Surrogate-model predictions

estimated r2SCAN+rVV10 gives the orthorhombic ZrSi(010)/scheelite-type SrZnF4(001) interface (remark: this method failed a lab check: work of separation) a work of separation (WoS) of 1.11 J/m². estimated r2SCAN+rVV10 gives the cubic Pd3Sn(100)/trigonal Sm2O2Se(01-11) interface (remark: this method failed a lab check: work of separation) a work of separation (WoS) of 1.45 J/m². estimated r2SCAN+rVV10 gives the hexagonal WN(10-10)/monoclinic Pb2O3(10-2) interface (remark: this method failed a lab check: work of separation) a work of separation (WoS) of 1.01 J/m². estimated r2SCAN+rVV10 gives the cubic MgPd(111)/trigonal Pr2O3(0001) interface (remark: this method failed a lab check: work of separation) a work of separation (WoS) of 1.25 J/m². estimated r2SCAN+rVV10 gives the α-V3S(101)/trirutile ZnSb2O6(101) interface (remark: this method failed a lab check: work of separation) a work of separation (WoS) of 3.52 J/m². estimated r2SCAN+rVV10 gives the cubic Si(110)/rock-salt NiO(100) interface a work of separation (WoS) of 1.2 J/m². estimated r2SCAN+rVV10 predicts that Fddd TiGe2(111) on Im-3m Li(100) has a work of separation (WoS) of 1.85 J/m². estimated r2SCAN+rVV10 gives Pmmn TaNi3(100) on F-43m BN(111)B (remark: this method failed a lab check: work of separation) a work of separation (WoS) of 3.48 J/m². estimated r2SCAN+rVV10 predicts that the antifluorite Ir2P(110)/zinc-blende AlSb(110) interface (remark: this method failed a lab check: work of separation) has a work of separation (WoS) of 2.37 J/m². estimated r2SCAN+rVV10 predicts that Imm2 Cu2SnTe3(010) on Fm-3m HfC(100) has a work of separation (WoS) of 0.85 J/m². estimated r2SCAN+rVV10 predicts that the α-Ga(100)/orthorhombic Pt3Ge2(100) interface has a work of separation (WoS) of 2.76 J/m². estimated r2SCAN+rVV10 predicts that the monoclinic MoO2(010)/rhombohedral MgPdF6(01-12) interface (remark: this method failed a lab check: work of separation) has a work of separation (WoS) of 1.61 J/m². estimated r2SCAN+rVV10 predicts that the C15 YPt2(110)/hexagonal Zr5Si3(10-10) interface has a work of separation (WoS) of 4.33 J/m². estimated r2SCAN+rVV10 predicts that the cubic ZrB12(100)/hexagonal Mg(0001) interface has a work of separation (WoS) of 2.47 J/m². estimated r2SCAN+rVV10 gives Pnnm CrB4(101) on Pnma Cr3C2(100) a work of separation (WoS) of 4.49 J/m². estimated r2SCAN+rVV10 gives the tetragonal WSi2(001)/chalcopyrite-type CuPN2(101) interface (remark: this method failed a lab check: work of separation) a work of separation (WoS) of 2.9 J/m².